Estimates, from a fitted model

Columns: ML-estimated formation enthalpy [eV atom⁻¹]; ML-estimated volume per atom [Å³]
ScSb2 (space group Pa-3, No. 205) | -0.69, 24.3
Er2Hf2O7 | -3.85, 12.87
ZnGd2S4 | -1.94, 23.2
Ag3Ge (space group Pmmn, No. 59) | 0.03, 16.91
CaH2Cl2O | -1.93, 15.85
ScSi6Fe6 | -0.48, 12.22
MgGa4Cu | -0.14, 17.05
Tb(SH)3 | -0.99, 15.29
AlCo6 (space group Cmcm) | -0.16, 11.48
CrSeO5 | -1.29, 12.64
Cu0.4Li1.6O | -1.82, 9.51
Mg2CdN2 (space group I4/mmm, No. 139) | -0.51, 12.59
AgPC | 0.57, 19.03
CoCl3 (space group R-3) | -0.86, 21.1
AlFO | -3.73, 9.65
SeOCl2 (space group Pca2_1, No. 29) | -0.57, 24.6
KGa | -0.18, 34.2
NbAl1.42Cu0.58 | -0.44, 15.29
FeC4 | 0.28, 8.40
CuAgO | -0.40, 14.75
TlNaS | -0.76, 25.7
SBr4 | -0.13, 32.7
NdO6 | -1.18, 14.69
SbO4 | -0.68, 13.90
BaC | -0.17, 29.6
BeF4Sr | -3.95, 12.63
PAu6 | 0.03, 17.14
AgCuBrO (space group P21/m) | -0.54, 18.13
SeFeO4 | -1.18, 13.06
Li3SCl | -1.70, 16.23
Rb7Fe2Re3O17 | -1.91, 17.22
LiAlH2CO5 | -2.07, 9.32